Machine-learning estimates, not calculations

Within ML-estimated HSE06, the nearest-neighbour pair of a single O interstitial and P substituting for O in o-HfO2 (Pca21) is found to have an energy released by the reaction P_O(+3) + O_i(-2) → P_O–O_i(+1) of 3.27 eV.
Within ML-predicted HSE06, the nearest-neighbour configuration of an interstitial Cr atom and Na at a site normally held by Mo in bulk 2H-MoS2 is found to have a binding energy (positive if they attract) (Fermi level at mid-gap) of 2.68 eV.